{"compound": "diamond(111)–Al interface", "method": "ML-r2SCAN with HSE06 band edges", "remark": "this method failed a lab check", "electron barrier height [eV]": 4.41}
{"compound": "AlAs(001)–Y5Si3 interface", "method": "ML-r2SCAN with HSE06 band edges", "remark": "this method failed a lab check", "electron barrier height [eV]": 0.45}
{"compound": "ZnO(0001)–TiZn3 interface", "method": "ML-r2SCAN with HSE06 band edges", "remark": "this method failed a lab check", "electron barrier height [eV]": -0.93}
{"compound": "Si(100)–Lu5Si3 interface, with interfacial Te", "method": "ML-r2SCAN with HSE06 band edges", "remark": "this method failed a lab check", "electron barrier height [eV]": 0.21}
{"compound": "H-terminated diamond(110)–Hf2Ni interface", "method": "ML-r2SCAN with HSE06 band edges", "remark": "this method failed a lab check", "electron barrier height [eV]": 4.75}
{"compound": "ZnO(0001)–HfAl3 interface", "method": "ML-r2SCAN with HSE06 band edges", "remark": "this method failed a lab check", "electron barrier height [eV]": -0.77}
{"compound": "diamond(100)–PtSn2 interface", "method": "ML-r2SCAN with HSE06 band edges", "remark": "this method failed a lab check", "electron barrier height [eV]": 4.55}
{"compound": "SiGe(100)–CaGe interface", "method": "ML-r2SCAN with HSE06 band edges", "remark": "this method failed a lab check", "electron barrier height [eV]": 0.63}
{"compound": "GaN(0001)–Sc interface", "method": "ML-r2SCAN with HSE06 band edges", "remark": "this method failed a lab check", "electron barrier height [eV]": 1.24}
{"compound": "CdSe(0001)–ZrMo2 interface", "method": "ML-r2SCAN with HSE06 band edges", "remark": "this method failed a lab check", "electron barrier height [eV]": -0.51}
{"compound": "Ag3In on InP(110)", "method": "ML-r2SCAN with HSE06 band edges", "remark": "this method failed a lab check", "electron barrier height [eV]": 0.47}
{"compound": "4H-SiC(0001)–La5Si3 interface", "method": "ML-r2SCAN with HSE06 band edges", "remark": "this method failed a lab check", "electron barrier height [eV]": 1.06}
{"compound": "Si(111)–AuSn interface, with interfacial P", "method": "ML-r2SCAN with HSE06 band edges", "remark": "this method failed a lab check", "electron barrier height [eV]": 0.49}
{"compound": "4H-SiC(000-1)–ZrVSi interface", "method": "ML-r2SCAN with HSE06 band edges", "remark": "this method failed a lab check", "electron barrier height [eV]": 2.03}
{"compound": "GaN(0001)–ScGa2 interface", "method": "ML-r2SCAN with HSE06 band edges", "remark": "this method failed a lab check", "electron barrier height [eV]": 0.72}
{"compound": "SiGe(100)–YSb interface", "method": "ML-r2SCAN with HSE06 band edges", "remark": "this method failed a lab check", "electron barrier height [eV]": 0.46}
{"compound": "Si(100)–CrSi interface", "method": "ML-r2SCAN with HSE06 band edges", "remark": "this method failed a lab check", "electron barrier height [eV]": 0.59}
{"compound": "CdS(0001)–ScPt3 interface", "method": "ML-r2SCAN with HSE06 band edges", "remark": "this method failed a lab check", "electron barrier height [eV]": -0.05}
{"compound": "Si(111)–TiIr3 interface", "method": "ML-r2SCAN with HSE06 band edges", "remark": "this method failed a lab check", "electron barrier height [eV]": 0.62}
{"compound": "BeTe(110)–TaRh3 interface", "method": "ML-r2SCAN with HSE06 band edges", "remark": "this method failed a lab check", "electron barrier height [eV]": 1.78}
{"compound": "Ge(110)–AuAl2 interface", "method": "ML-r2SCAN with HSE06 band edges", "remark": "this method failed a lab check", "electron barrier height [eV]": 0.67}
{"compound": "ZnO(0001)–ErAs interface", "method": "ML-r2SCAN with HSE06 band edges", "remark": "this method failed a lab check; 4f levels left out", "electron barrier height [eV]": -0.68}
{"compound": "Ge(100)–Nb5Si3 interface", "method": "ML-r2SCAN with HSE06 band edges", "remark": "this method failed a lab check", "electron barrier height [eV]": 0.54}
{"compound": "SiGe(100)–Mg2Cu interface", "method": "ML-r2SCAN with HSE06 band edges", "remark": "this method failed a lab check", "electron barrier height [eV]": 0.55}